Estimates for ideal, clean interfaces

With ML-predicted r²SCAN+rVV10, we obtain for a film of BaPd(010) on KAlF$_4$(001) (remark: this method failed a lab check: work of separation) a work of separation of 0.2 J/m².